Surrogate-model predictions

ML-HSE06 hybrid DFT run on monoclinic Ga2O3, Mg_Ga–Ca_Ga pair finished: binding energy of the complex for Fermi level in the middle of the gap (energy released on pairing) = -0.47 eV
ML-predicted HSE06 hybrid DFT run on ferroelectric orthorhombic HfO2, H_i–Fe_i pair finished: binding energy of the complex for neutral pair from neutral constituents (energy released on pairing) = 1.65 eV
ML-predicted HSE06 hybrid DFT run on alpha-quartz SiO2 (P3_221), F_i–Lu_Si pair finished: binding energy of the complex for Lu_Si′ + F_i× → (Lu_Si–F_i)′ (energy released on pairing) = 1.24 eV
ML-estimated HSE06 hybrid DFT run on diamond-cubic Ge, Te_Ge–Pd_Ge pair finished: binding energy of the complex for neutral pair from neutral constituents (energy released on pairing) = 1.96 eV
ML-HSE06 hybrid DFT run on cubic Sc2O3 (Ia-3), N_O–Be_Sc pair finished: binding energy of the complex for Fermi level at the conduction band minimum (energy released on pairing) = -0.17 eV
estimated HSE06 hybrid DFT run on wurtzite GaN (P63mc), Hf on Ga's site next to interstitial Li finished: binding energy of the complex for Hf_Ga• + Li_i• → (Hf_Ga–Li_i)•• (energy released on pairing) = -0.39 eV
surrogate HSE06 hybrid DFT run on A-type La2O3, C_i–Sn_La pair finished: binding energy of the complex for Sn_La• + C_i× → (Sn_La–C_i)• (energy released on pairing) = 1.25 eV
estimated HSE06 hybrid DFT run on InGaZnO4 (P2/m), vacancy of Ga next to a vacancy of In, an ordered alloy finished: binding energy of the complex for neutral pair from neutral constituents (energy released on pairing) = 1.03 eV
ML-predicted HSE06 hybrid DFT run on c-In2O3, S_O–P_In pair finished: binding energy of the complex for P_In•• + S_O•• → (P_In–S_O)•••• (energy released on pairing) = 0.12 eV
ML-predicted HSE06 hybrid DFT run on theta-Al2O3, F_O–As_O pair finished: binding energy of the complex for Fermi level at the conduction band minimum (energy released on pairing) = 0.8 eV
estimated HSE06 hybrid DFT run on zinc-blende InP, F_i–F_i pair finished: binding energy of the complex for F_i• + F_i• → (F_i–F_i)•• (energy released on pairing) = 0.47 eV
ML-predicted HSE06 hybrid DFT run on monoclinic ordered Hf0.5Zr0.5O2 (Pc), Sc_Hf–Ga_Zr pair, an ordered alloy finished: binding energy of the complex for Ga_Zr′′′ + Sc_Hf′ → (Ga_Zr–Sc_Hf)′′′′ (energy released on pairing) = -0.28 eV